ML-r2SCAN gives non-crystalline Nb36Zr8Si42H14 (2.526 g/cm3) (remark: a learned potential made the glass) a static dielectric constant of 17.6. ML-r2SCAN predicts that monoclinic Li₅Mg₆Al₅Co₃Se₄S₁₅ (space group Cc) has a predicted band gap of 1.52 eV. ML-r2SCAN gives PrIn6Cu6B6 (space group P-31m) a plasma frequency of 4.33 eV. ML-r2SCAN+rVV10 with HSE06 band edges predicts that cubic MgAl₂O₄(100) on top of tetragonal GeO₂(100), lattice match 2 has a valence offset (film less substrate) of -0.18 eV. ML-r2SCAN predicts that orthorhombic Pd₆Cu₅Al (space group Cmmm) has a predicted band gap of 0.00 eV. ML-HSE06 + SOC gives orthorhombic Ra₂PdO₃ (space group Immm) an electron effective mass of 0.45 electron masses. an ML model of the study of adsorption in HSE06+D4 (starting from r2SCAN's structures) predicts that the (201) surface of UTi3Tc4 (space group Pmmm) has an adsorption energy of CH3 by HSE06+D4 of -0.36 eV. an ML model of a dielectric-dependent hybrid + SOC gives the KTaO₃/LaLu₀.₇₅Al₀.₂₅O₃ heterojunction grown on BiInO₃(001) (remark: this method failed a lab check) a hole barrier from the first layer into the second of -0.22 eV. ML-r2SCAN+rVV10 gives amorphous Si63B23Hf9Ti5 oxide (remark: a learned potential made the glass) a Young's modulus of 56 GPa. ML-HSE06 + SOC predicts that the AlP₀.₈₁₂₅As₀.₁₈₇₅/In₀.₅Al₀.₅As₀.₈₇₅P₀.₁₂₅ heterojunction grown on GaAs(001) (remark: this method failed a lab check) has a hole barrier from the first layer into the second of -0.64 eV. ML-r2SCAN with HSE06's shift gives Al₀.₅₉Mg₀.₄₁O₁.₃ glass (remark: a learned potential made the glass; this method failed a lab check) a predicted Tauc gap of 4.94 eV. ML-RPBE predicts that the (100) surface of CeCrGa5Ag4 (space group Pm-3m) has an adsorption energy of O by RPBE of -1.10 eV. ML-r2SCAN+rVV10 with HSE06 band edges predicts that hexagonal MoTe₂(0001) on top of cubic LiH(100) has a valence offset (film less substrate) of 0.06 eV. ML-r2SCAN with HSE06's shift gives silicon yttrium oxynitride glass (Si₀.₈₄Y₀.₁₆O₀.₈₂₄N₀.₇₃₁) (remark: a learned potential made the glass; this method failed a lab check) a predicted Tauc gap of 4.82 eV. ML-r2SCAN+rVV10 gives tetragonal ordered SrSe₀.₅S₀.₅ (space group P4/mmm) a predicted band gap of 2.74 eV. ML-r2SCAN gives tetragonal DyRu₂Si₂ (space group I4/mmm) (remark: without LO-TO splitting) a highest zone-center phonon of 418 cm⁻¹.